Values estimated by a neural network for possibly hypothetical materials:

amorphous Sb52Se30Te18 was studied in ML-r2SCAN+rVV10 (remark: a learned potential made the glass), where its formation energy relative to the pure elements equals -0.05 eV/atom.